ML estimates for known or invented materials.

We ran ML-r²SCAN+rVV10 on BiICl$_4$ (C2/c, no. 15) and found that its isotope-pure κ$_{ph}$ at T = 300 K, averaged over directions (BTE, r2SCAN) is 0.55 W/m-K.

We ran ML-r²SCAN+rVV10 on Ag2ZnPtS4 (P21/c) and found that its hole eff. mass is 1.07 m_0.